These calculated values have been blurred a little, so none is exact

3C-SiC (F-43m), B on Si's site next to C on Si's site by approximate HSE06 → pair binding energy (B<sub>Si</sub><sup>+1</sup> + C<sub>Si</sub><sup>0</sup> → (B<sub>Si</sub>–C<sub>Si</sub>)<sup>+1</sup>, positive if bound) 0.88 eV